# Values estimated by a neural network

Calculations on trigonal RaY6Si3B6O24Br2 [P3m1, No. 156] with ML-DFT (r2SCAN) yield an optical dielectric constant of 3.29. Calculations on triclinic ZnInGaSnAs2P2 [P1, No. 1] with ML-DFT (r2SCAN) yield an ε_elec from r2SCAN of 11.3. Calculations on orthorhombic Ti2Mn3Zn6SnO18 [Imma, No. 74] with ML-hybrid DFT (HSE06) yield an optical dielectric constant of 5.01. Calculations on hexagonal LaCl2 (lanthanum dichloride) [P63/mmc, No. 194] with ML-hybrid DFT (HSE06) yield an optical dielectric constant of 5.27. Calculations on Y2MgTe4 [C2/m] with ML-hybrid DFT (HSE06) yield an optical dielectric constant of 7.50. Calculations on trigonal CaZrWO6 [P-31c, No. 163] with ML-DFT (r2SCAN) yield an optical dielectric constant of 4.14. Calculations on triclinic Ca3MgAl8O16 [P-1, No. 2] with ML-r2SCAN and HSE06 yield an optical dielectric constant of 2.82. Calculations on triclinic Na6AlSi2PO11 [P1, No. 1] with ML-hybrid DFT (HSE06) yield an optical dielectric constant of 2.29.